Surrogate-model predictions

Calculations on NbRh₃ (110) deposited on IrO₂ (100) with surrogate r2SCAN+rVV10 yield a W_sep of 3.9 J/m^2.
With surrogate r2SCAN+rVV10, we obtain for Zr₃AlN (010) deposited on K₂UO₄ (001) (remark: this method failed a lab check: work of separation) a W_sep of 1.7 J/m^2.
With surrogate r2SCAN+rVV10, we obtain for ScAl₃ (111) deposited on BaAgSb (0001) (remark: this method failed a lab check: work of separation) a W_sep of 0.6 J/m^2.
With surrogate r2SCAN+rVV10, we obtain for Cu₃Al (100) deposited on GdNbO₄ (221̄) (remark: this method failed a lab check: work of separation) a W_sep of 1.2 J/m^2.
Calculations on the In (101)/NaCl (110) (rock salt type) interface with surrogate r2SCAN+rVV10 (remark: this method failed a lab check: a work of adhesion's change between two substrates) yield a W_sep of 0.3 J/m^2.
With surrogate r2SCAN+rVV10, we obtain for BaAg₂ (011) deposited on Ir (100) a W_sep of 2.7 J/m^2.
With surrogate r2SCAN+rVV10, we obtain for PdHg (101) deposited on TaN (112̄0) (P6̄m2) a W_sep of 2.6 J/m^2.
With surrogate r2SCAN+rVV10, we obtain for BaPdS₂ (110) deposited on Li₃N (112̄0) a W_sep of 1.2 J/m^2.
With surrogate r2SCAN+rVV10, we obtain for Fm-3m ThN(100) on P4/nmm BiOI(001) (remark: this method failed a lab check: work of separation) a W_sep of 1 J/m^2.
Calculations on CdAs₂ (100) deposited on rhombohedral MoS₂ (0001) with surrogate r2SCAN+rVV10 yield a W_sep of 0.4 J/m^2.
Calculations on Ti (101̄0) deposited on CsICl₂ (101̄1) with surrogate r2SCAN+rVV10 (remark: this method failed a lab check: work of separation) yield a W_sep of 2.4 J/m^2.
Calculations on Li (110) deposited on monoclinic Ga₂O₃ (100) with surrogate r2SCAN+rVV10 (remark: this method failed a lab check: work of separation) yield a W_sep of 1.4 J/m^2.
Calculations on BaZnO₂ (011̄2) deposited on TiCoSb (110) with surrogate r2SCAN+rVV10 yield a W_sep of 2 J/m^2.
With surrogate r2SCAN+rVV10, we obtain for Ta (111) deposited on hexagonal La (0001) a W_sep of 3.1 J/m^2.
Calculations on TaTe₄ (110) deposited on ScPt (110) with surrogate r2SCAN+rVV10 yield a W_sep of 1.4 J/m^2.
Calculations on P63/mmc Hf(10-10) on Pmmn Cu3Ge(001) with surrogate r2SCAN+rVV10 yield a W_sep of 3.5 J/m^2.